According to ML-r2SCAN+rVV10, the (20-25) surface plane of rhombohedral Sn2Nb2C [R-3m] has a surface energy γ of 1.47 J m-2.